Predictions of a model fitted to DFT for real and hypothetical materials (not simulated directly)

compound	symmetry	functional	work function Φ [eV]
(310) Sr2Pt2Cr surface	Immm	ML-r2SCAN meta-GGA	2.9